ML estimates for possibly hypothetical materials.

| compound | symmetry | system | method | change in total magnetization [μB] |
|---|---|---|---|---|
| CaAl4O7 | Pmn21 | neutral Ca vacancy, Ca-rich | ML-DFT (r2SCAN) | 1.8 |
| BeHgSi₂As₄ | #82 | neutral Be vacancy (V_Be), Be-rich | ML-DFT (r2SCAN) | 0.0 |
| Ba2LuO4 | I4/mmm | neutral O vacancy, O-rich | ML-DFT (r2SCAN) | -0.4 |
| Mn-Al-Cu compound MnAl₁₂Cu₃ | #123 | neutral Mn vacancy (V_Mn), Mn-rich | ML-DFT (r2SCAN) | 2.6 |
| Al-Ga-Ni-Rh compound Al₄Ga₂Ni₃Rh₁₅ | #139 | neutral Rh vacancy (V_Rh), Rh-rich | ML-DFT (r2SCAN) | 0.0 |
| MgBaSiO₄ | #62 | neutral Ba vacancy (V_Ba), Ba-rich | ML-DFT (r2SCAN) | 2.1 |
| manganoquadratite (MnAgAsS₃) | - | neutral S vacancy (V_S), S-rich | ML-r²SCAN+rVV10 | 0.0 |
| ordered In₂Se₂.₂₅S₀.₇₅ | #2 | neutral Se vacancy (V_Se), Se-rich | ML-r²SCAN+rVV10 | 0.0 |
| Mo-Al compound Mo₃Al | #223 | neutral Mo vacancy (V_Mo), Mo-rich | ML-DFT (r2SCAN) | 0.0 |
| Ti6CoMo3 | P21/m | neutral Mo vacancy, Mo-rich | ML-DFT (r2SCAN) | 0.1 |
| zirconium cobalt boride ZrCo₁₂B₆ | #166 | neutral Co vacancy (V_Co), Co-rich | ML-DFT (r2SCAN) | -0.8 |
| MgNi6In5 | Immm | neutral Ni vacancy, Ni-rich | ML-DFT (r2SCAN) | 0.0 |
| ordered Zn₀.₅Cd₀.₅Te | #160 | neutral Zn vacancy (V_Zn), Zn-rich | ML-r²SCAN+rVV10 | 0.0 |
| magnesium aluminum oxide Mg₂Al₃O₈ | #2 | neutral Mg vacancy (V_Mg), Mg-rich | ML-r²SCAN+U | 1.3 |
| Mg-Hf-Zr compound MgHfZr₄ | #11 | neutral Zr vacancy (V_Zr), Zr-rich | ML-DFT (r2SCAN) | 0.0 |
| radium titanium tin oxide Ra₁₀Ti₃Sn₂O₂₀ | #6 | neutral Ra vacancy (V_Ra), Ra-rich | ML-DFT (r2SCAN) | 0.8 |
| Zn₅GeAs | #123 | neutral Ge vacancy (V_Ge), Ge-rich | ML-DFT (r2SCAN) | 0.0 |
| titanium manganese aluminum carbide Ti₂₁Mn₃Al₇C₁₆ | #194 | neutral C vacancy (V_C), C-rich | ML-DFT (r2SCAN) | 0.3 |
| PoGeO₄ | #109 | neutral Po vacancy (V_Po), Po-rich | ML-DFT (r2SCAN) | 0.3 |
| Zr-Rh-Au compound Zr₆RhAu₂ | #189 | neutral Rh vacancy (V_Rh), Rh-rich | ML-DFT (r2SCAN) | 0.0 |
| Ca₂GeO₄ | #139 | neutral Ca vacancy (V_Ca), Ca-rich | ML-r²SCAN+rVV10 | 1.2 |
| Ga2Si2O7 | C2/m | neutral O vacancy, O-rich | ML-DFT (r2SCAN) | 0.0 |
| strontium iron rhodium oxide Sr₃FeRhO₆ | #2 | neutral Fe vacancy (V_Fe), Fe-rich | ML-DFT (r2SCAN) | 4.4 |
| gallium lanthanum oxide GaLa₃O₆ | #2 | neutral O vacancy (V_O), O-rich | ML-DFT (r2SCAN) | 0.0 |